# Surrogate-model predictions for possibly hypothetical materials (not calculations)

ML-r²SCAN gives Zn4B6Se13 [I-43m] a stiffness matrix element C44 of 53.1 GPa.

ML-r²SCAN predicts that Sr2Mn [Pnma, no. 62] has a stiffness matrix element C44 of 11.6 GPa.

ML-r²SCAN gives ScZr2VN4 [P2/m] a stiffness matrix element C44 of 178.0 GPa.

ML-r²SCAN gives Sc3Al2Ga [P-3m1, no. 164] a stiffness matrix element C44 of 44.8 GPa.